# Learned estimates of DFT results (not first-principles results)

Ba2SO5 (I4mm) | ML-r²SCAN | I_IR of the strongest band 1697 km/mol
BaSrCa2Se4 (Imma) | ML-r²SCAN+rVV10 and r²SCAN | I_IR of the strongest band 435 km/mol